Estimated by a model fitted to DFT

With estimated r2SCAN+rVV10, we obtain for the hexagonal Ti₂AlC (0001)/monoclinic zinc metavanadate (101̄) interface (remark: this method failed a lab check: work of separation) a work of separation of 4.4 J/m². With estimated r2SCAN+rVV10, we obtain for the cubic Sr₃SnO (100)/hcp osmium (101̄0) interface a work of separation of 2.3 J/m². With estimated r2SCAN+rVV10, we obtain for the bcc lithium (111)/cubic Ni₃Ge (110) interface a work of separation of 2.7 J/m². Calculations on the α-Al (111)/cubic boron arsenide (100) interface with estimated r2SCAN+rVV10 (remark: this method failed a lab check: work of separation) yield a work of separation of 1.7 J/m². With estimated r2SCAN+rVV10, we obtain for I41/amd Mo2N(001) on Fd-3m LuRh2(100) a work of separation of 3.1 J/m². With estimated r2SCAN+rVV10, we obtain for P63/mmc NiSb(10-11) on Pm-3m TmIn3(110) a work of separation of 2.3 J/m². With estimated r2SCAN+rVV10, we obtain for the tetragonal dititanium nitride (111)/fcc lead (111) interface a work of separation of 2.2 J/m². With estimated r2SCAN+rVV10, we obtain for the cubic sodium chloride (100)/tetragonal AgIn₅Se₈ (001) interface a work of separation of 0.3 J/m². With estimated r2SCAN+rVV10, we obtain for the tetragonal bismuth oxyiodide (001)/cubic sodium sulfide (111) interface a work of separation of 0.2 J/m². Calculations on the CrB-type tantalum monoboride (010)/hexagonal hafnium diboride (0001) interface with estimated r2SCAN+rVV10 yield a work of separation of 5.9 J/m². With estimated r2SCAN+rVV10, we obtain for the hexagonal manganese antimonide (101̄0)/hexagonal Pt₂Ge (101̄1) interface a work of separation of 2.3 J/m². Calculations on the rocksaline MgMoN₂ (101̄2)/tin selenide (111) [Cmcm] interface with estimated r2SCAN+rVV10 yield a work of separation of 1.1 J/m².